This document contains no calculations or measurements, only machine-learned estimates of what each named method would give. Some random noise has been added.

ML-estimated HSE06 predicts the attachment energy (one extra neutral interstitial joining a neutral cluster, positive if bound) for the complex formed when the F_i defect joins a vacancy whose nearest neighbours include one C in germanium to be 2.07 eV.
Turning to the first-neighbour pair formed by an interstitial Au atom and one Ga atom in place of a host Hf atom in HfZrO4, the ML-estimated HSE06 binding energy (neutral pair relative to its separate neutral parts, positive if bound) amounts to 2.6 eV.
Note that the ML-estimated r2SCAN dopant segregation energy (best interface site relative to the semiconductor interior, negative if the interface is preferred) for Fe at an interstitial site at the interface of Si(001) with an overlayer of PdGa5 (remark: an idealized interface) is about -2.3 eV.
Question: For Au at a site normally held by Si and Al at an interstitial site on neighbouring sites in Si3N4 (P63/m), what is the binding energy (drop in energy from two distant neutral defects to one neutral pair) in ML-estimated HSE06? Answer: about 9.45 eV.
The segregation energy (energy change on moving the dopant from inside the semiconductor to its most stable interface site) that ML-estimated r2SCAN assigns to an extra Li atom between lattice sites at the interface that Ge(110) forms with CoSi2 (fluorite type) (remark: an idealized interface) is -0.7 eV.
For the dopant segregation energy of substitutional Al located at the Ge(001)/amorphous Sc0.9Si0.1O1.55 boundary (remark: an idealized interface; a learned potential made the glass), ML-estimated r2SCAN yields -2.3 eV.
Our ML-estimated HSE06 estimate of the neutral-pair binding energy for the W_Ge substitutional defect paired with Cu occupying one Si site at nearest-neighbour distance in SiGe (F-43m) is 0.5 eV.
ML-estimated HSE06 | HfSiO4 (I41/amd) with one Ti atom in an interstitial position sitting right next to Pd at an interstitial site | neutral complex binding energy | 1.6 eV
Method: ML-estimated r2SCAN; property: bulk-to-interface segregation energy; structure: Be substituting for Ge at the interface of Ge(001) with an overlayer of C49-TiSi2 (C49) (remark: an idealized interface); value: -0.9 eV.
According to ML-estimated HSE06, the defect binding energy (pair and separate parts all uncharged, positive means bound) for zinc-blende BAs containing the Zn-on-B substitution and a single Mn interstitial as nearest neighbours equals 2.17 eV.
For the relaxed separation energy per unit area of Os(0001) on PtCoO2(01-12) (delafossite structure) with C impurities at 5.8e14 cm⁻² between them (remark: this method has passed no lab check, and failed one on pairs that react), ML-estimated r2SCAN+rVV10 yields 1.3 J/m².
Within the ML-estimated r2SCAN approximation, the relaxed separation work (lower of the values for leaving the impurity on the film or on the substrate) for the Rh(111)/β-gallia-type Ga2O3(010) boundary decorated with 0.76 ML of O (remark: not checked against measurements) takes the value 0.67 J/m2.
For a system consisting of germanium containing one Pt atom in an interstitial position and an extra W atom between lattice sites as nearest neighbours, the ML-estimated HSE06 defect-pair binding energy (all species neutral, positive for attraction) is 1.23 eV.
